Properties predicted by machine learning for known or invented materials (not first-principles results):

| compound | space group | case | theory | remark | ε(0/-) − Ev [eV] |
|---|---|---|---|---|---|
| Ca3(InO3)2 | R-3c | substitutional C impurity at the O site (CO) | ML-r2SCAN with HSE06 band edges | further charges may be stable | 2.84 |